However they are worded, all statements below give machine-learned estimates of the named method's results, not calculations or measurements. Some random noise has been added.

For substitutional H on the Se site next to substitutional Ga on the W site in bulk 2H-WSe2, the pair binding energy (energy of the isolated neutral defects minus that of the neutral pair) at the ML-predicted HSE06 level of theory is 1.08 eV.
In this work, the pair binding energy (energy of the isolated neutral defects minus that of the neutral pair) for the first-neighbour pair formed by the Nb interstitial and one F atom in place of a host As atom in zinc-blende AlAs at the ML-predicted HSE06 level is 1.7 eV.
Property: pairing energy (isolated neutral defects minus neutral pair, positive if bound); system: substitutional Sb on the Ca site and Zn at an interstitial site on neighbouring sites in fluorite CaF2; ML-predicted HSE06 value: about 0.67 eV.
For the pair binding energy (energy of the isolated neutral defects minus that of the neutral pair) of a substitutional Sb atom and Si substituting for C side by side in diamond, ML-predicted HSE06 yields about -2.1 eV.
The ML-predicted HSE06 value of the pairing energy (isolated neutral defects minus neutral pair, positive if bound) for the first-neighbour pair formed by the Bi_Ge substitutional defect and the Ge monovacancy in rutile GeO2 is about 3.9 eV.
Property: pairing energy (isolated neutral defects minus neutral pair, positive if bound); system: the first-neighbour pair formed by an interstitial C atom and the Nb_Zn substitutional defect in ZnO; ML-predicted HSE06 value: 2.6 eV.
Within the ML-predicted HSE06 approximation, the neutral complex binding energy for zinc-blende ZnSe with the Cu_Zn substitutional defect sitting right next to an extra Al atom between lattice sites takes the value about 3.5 eV.
Modelling the Zn monovacancy in the first coordination shell of Co occupying one In site in crystalline InGaZnO4, with Ga and Zn ordered in rows with ML-predicted HSE06, one finds that the neutral-pair binding energy is about 0.96 eV.
The entry for an extra Co atom between lattice sites taken up by the V_Be defect in wurtzite BeO records the ML-predicted HSE06 association energy (energy released on pairing, with all species neutral) as 11.05 eV.
The short answer is that the ML-predicted HSE06 complex binding energy (sum of the two neutral formation energies minus that of the neutral pair) for a pair of adjacent defects in HfO2 (Pca21) comprising As occupying one O site and Li occupying one Hf site is 4.8 eV.
Estimated pair dissociation energy (energy needed to split the neutral pair into isolated neutral defects) for Al2O3 (R-3c) containing the Mo-on-Al substitution and the Nb_i defect as nearest neighbours (ML-predicted HSE06): 3.7 eV.
